Machine-learning estimates, not calculations

β-Ga2O3 [C2/m], complex of substitutional Se on the O sublattice and Sn at a Ga site by ML-HSE06 → binding energy (positive if they attract) (Se_O(+4) + Sn_Ga(+1) → Se_O–Sn_Ga(+5)) -1.69 eV
alpha-quartz GeO2 [P3121], complex of Ti on the Ge site and Zn in place of one Ge atom by ML-estimated HSE06 → binding energy (positive if they attract) (Ti_Ge(0) + Zn_Ge(0) → Ti_Ge–Zn_Ge(0)) 0.52 eV
Hf0.5Zr0.5O2 in hafnia's polar orthorhombic form, with Hf and Zr in alternate (001) planes, Li in place of one Hf atom next to W on the Hf site by estimated HSE06 → stabilization energy of the pair in Li_Hf(-3) + W_Hf(-2) → Li_Hf–W_Hf(-5) -0.63 eV
fluorite CaF2, Na on the Ca sublattice as a nearest neighbour of an extra Co atom between lattice sites by ML-predicted HSE06 → binding energy (positive if they attract) (Na_Ca(-1) + Co_i(0) → Na_Ca–Co_i(-1)) 0.24 eV
wurtzite GaN, one Fe atom in place of a host Ga atom in the first coordination shell of substitutional Re on the Ga site by ML-predicted HSE06 → binding energy (positive if they attract) (Fermi level at the valence band's top) 0.03 eV
wurtzite ZnO [P63mc], first-neighbour pair formed by Ti substituting for Zn and substitutional As on the O site by surrogate HSE06 → binding energy for E_F pinned at mid-gap 1.27 eV
HfO2 [Pca21], substitutional Fe on the Hf site with a single Fe interstitial as its nearest neighbour by estimated HSE06 → neutral complex dissociation energy 3.37 eV
bixbyite In2O3 [Ia-3], single Be atom replacing In next to one C atom in place of a host In atom by surrogate HSE06 → neutral-state association energy 2.35 eV
α-Al2O3 [R-3c], interstitial Co adjacent to the K_i defect by estimated HSE06 → binding energy evaluated at the valence band's top -0.87 eV
3C-SiC [F-43m], Ge replacing a Si atom paired with O replacing a Si atom by surrogate HSE06 → binding energy with the Fermi level at the conduction band's bottom 0.2 eV
w-AlN, Mn replacing an Al atom next to Sr substituting for Al by ML-HSE06 → reaction energy gain for Mn_Al(-1) + Sr_Al(-1) → Mn_Al–Sr_Al(-2) -0.45 eV
bulk 2H-MoS2, one Sc atom in place of a host Mo atom next to one B atom in place of a host Mo atom by ML-estimated HSE06 → binding energy for all-neutral constituents 0.81 eV
silicon, one Mn atom in an interstitial position and Pd at a site normally held by Si side by side by ML-HSE06 → pair binding energy (Pd_Si(-1) + Mn_i(+1) → Pd_Si–Mn_i(0)) 1.46 eV
monoclinic ZrO2, nearest-neighbor pair of an extra, interstitial Cl atom and Nb at a Zr site by ML-HSE06 → charge-conserving binding energy for Nb_Zr(+1) + Cl_i(0) → Nb_Zr–Cl_i(+1) 0.12 eV
β-Si3N4, Ti substituting for Si beside Sb at a Si site by ML-estimated HSE06 → pair binding energy for a Fermi level at mid-gap 0.07 eV
bulk hexagonal BN, carbon substituting for boron next to magnesium substituting for boron by ML-HSE06 → binding energy, neutral complex from neutral partners 3.73 eV
zinc-blende ZnS, Al-on-Zn substitution paired with interstitial O at nearest-neighbour distance by ML-predicted HSE06 → binding energy when E_F lies at mid-gap 0.81 eV
bromellite (BeO), In replacing a Be atom next to Te replacing an O atom by surrogate HSE06 → binding energy (positive if they attract) (In_Be(+1) + Te_O(+1) → In_Be–Te_O(+2)) 0.09 eV
bulk 2H-WSe2, Lu substituting for W next to N in place of one Se atom by estimated HSE06 → binding energy (positive if they attract) (Lu_W(0) + N_Se(0) → Lu_W–N_Se(0)) 0.79 eV
diamond-cubic Ge, Al at a site normally held by Ge in the first coordination shell of one Cu atom in an interstitial position by surrogate HSE06 → complex binding energy with E_F at the conduction band's bottom 0.42 eV
rock-salt MgO, Se on O's site next to a vacancy of O by surrogate HSE06 → reaction energy gain for Se_O(+1) + v_O(+2) → Se_O–v_O(+3) 0.04 eV
crystalline InGaZnO4, with Ga and Zn ordered in rows, one Sn atom in place of a host Zn atom immediately neighbouring Sb occupying one Zn site by ML-estimated HSE06 → binding energy of the pair in charge state +2 -0.27 eV
C [Fd-3m], extra Co atom between lattice sites next to B substituting for C by surrogate HSE06 → stabilization energy of the pair in B_C(-1) + Co_i(+1) → B_C–Co_i(0) 1.43 eV
zinc-blende ZnSe, substitutional Si on the Zn sublattice beside a Fe_Zn substitution by ML-estimated HSE06 → energy gain upon Fe_Zn(0) + Si_Zn(+2) → Fe_Zn–Si_Zn(+2) 0.17 eV